| Compound | Space group | Method | Static dielectric constant |
|---|---|---|---|
| K2NaTlAg12S8 | P1 | ML-r2SCAN+rVV10 | 15 |